Machine-learning estimates, not calculations

Q: What does surrogate HSE give for Ag on In's site next to Al on In's site in zinc-blende InP [F-43m]?
A: The E_bind (EF at the VBM, positive if bound) is 0.06 eV.

Q: What does ML-predicted HSE give for B_{Ga}-Cu_{i} in GaSb?
A: The E_bind ((B_{Ga}-Cu_{i})^{+1} formed from B_{Ga}^{0} + Cu_{i}^{+1}, positive if bound) is 0.05 eV.

Task: estimate the ML-HSE result for C_{O}-Ga_{O} in A-type La2O3.
Answer: E_bind (neutral pair from neutral constituents, positive if bound) 2.48 eV

Task: estimate the ML-HSE result for Ga_{As}-Nb_{Ga} in GaAs.
Answer: E_bind ((Ga_{As}-Nb_{Ga})^{-2} formed from Ga_{As}^{-2} + Nb_{Ga}^{0}, positive if bound) 0.63 eV

Q: What does ML-predicted HSE give for Cd on W's site next to Fe on W's site in 2H-WSe2 [P63/mmc]?
A: The E_bind (neutral pair from neutral constituents, positive if bound) is 0.36 eV.

Task: estimate the estimated HSE result for Li_{Si}-Cu_{i} in low quartz (SiO2).
Answer: E_bind ((Li_{Si}-Cu_{i})^{+1} formed from Li_{Si}^{0} + Cu_{i}^{+1}, positive if bound) 3.36 eV

Task: estimate the surrogate HSE result for Cl_{C}-Pt_{C} in 4H-SiC.
Answer: E_bind ((Cl_{C}-Pt_{C})^{+4} formed from Cl_{C}^{+3} + Pt_{C}^{+1}, positive if bound) -0.77 eV

Task: estimate the ML-estimated HSE result for H_{i}-Mn_{i} in m-HfO2.
Answer: E_bind ((H_{i}-Mn_{i})^{+1} formed from H_{i}^{+1} + Mn_{i}^{0}, positive if bound) 0.33 eV

Q: What does ML-predicted HSE give for Ag_{Si}-O_{Si} in Si?
A: The E_bind (neutral pair from neutral constituents, positive if bound) is 2.5 eV.

Task: estimate the ML-estimated HSE result for Ga_{Si}-O_{Si} in Si2N2O [Cmc2_1, No. 36].
Answer: E_bind (neutral pair from neutral constituents, positive if bound) 2.16 eV

Task: estimate the ML-estimated HSE result for As on O's site next to interstitial Na in alpha-Al2O3 [R-3c].
Answer: E_bind ((As_{O}-Na_{i})^{+4} formed from As_{O}^{+3} + Na_{i}^{+1}, positive if bound) -0.67 eV

Q: What does surrogate HSE give for As_{Si}-Re_{Si} in zinc-blende SiGe [F-43m, No. 216] (ordered alloy)?
A: The E_bind (EF at the VBM, positive if bound) is -0.37 eV.

Task: estimate the estimated HSE result for Be_{Ga}-Cl_{i} in GaP.
Answer: E_bind ((Be_{Ga}-Cl_{i})^{0} formed from Be_{Ga}^{-1} + Cl_{i}^{+1}, positive if bound) 1.04 eV

Task: estimate the ML-predicted HSE result for Be_{Ga}-N_{O} in InGaZnO4 [P2/m, No. 10] (ordered alloy).
Answer: E_bind ((Be_{Ga}-N_{O})^{+3} formed from Be_{Ga}^{-1} + N_{O}^{+4}, positive if bound) 2.59 eV

Task: estimate the surrogate HSE result for Fe on Hf's site next to Na on Hf's site in HfZrO4 [Pc] (an ordered alloy).
Answer: E_bind (neutral pair from neutral constituents, positive if bound) 0.68 eV

Task: estimate the ML-HSE result for N_{i}-Ni_{i} in GaN.
Answer: E_bind ((N_{i}-Ni_{i})^{-1} formed from N_{i}^{-1} + Ni_{i}^{0}, positive if bound) 0.97 eV

Q: What does surrogate HSE give for Ag_{Ge}-Co_{i} in rutile GeO2?
A: The E_bind (neutral pair from neutral constituents, positive if bound) is 6.41 eV.

Q: What does estimated HSE give for Al_{Si}-Be_{Si} in β-Si3N4 [P6_3/m, No. 176]?
A: The E_bind ((Al_{Si}-Be_{Si})^{-2} formed from Al_{Si}^{-1} + Be_{Si}^{-1}, positive if bound) is -0.28 eV.

Q: What does ML-estimated HSE give for Ge on Zr's site next to interstitial Zr in monoclinic ZrO2 [P21/c]?
A: The E_bind ((Ge_{Zr}-Zr_{i})^{+4} formed from Ge_{Zr}^{0} + Zr_{i}^{+4}, positive if bound) is 0.95 eV.

Q: What does ML-predicted HSE give for Se_{O}-N_{i} in bixbyite In2O3 [Ia-3, No. 206]?
A: The E_bind ((Se_{O}-N_{i})^{+6} formed from Se_{O}^{+4} + N_{i}^{+2}, positive if bound) is -1.46 eV.

Q: What does ML-estimated HSE give for Nb_{Ti}-Re_{Ti} in anatase (TiO2)?
A: The E_bind ((Nb_{Ti}-Re_{Ti})^{+3} formed from Nb_{Ti}^{+1} + Re_{Ti}^{+2}, positive if bound) is -0.16 eV.

Q: What does ML-estimated HSE give for H_{i}-Li_{i} in ZnO?
A: The E_bind ((H_{i}-Li_{i})^{0} formed from H_{i}^{+1} + Li_{i}^{+1} + 2 e⁻, positive if bound) is -0.32 eV.

Q: What does surrogate HSE give for Au_{Ge}-Na_{i} in Ge?
A: The E_bind ((Au_{Ge}-Na_{i})^{0} formed from Au_{Ge}^{-1} + Na_{i}^{+1}, positive if bound) is 0.52 eV.

Task: estimate the ML-predicted HSE result for Se_{N}-Al_{i} in AlN.
Answer: E_bind ((Se_{N}-Al_{i})^{-1} formed from Se_{N}^{0} + Al_{i}^{-1}, positive if bound) 1.27 eV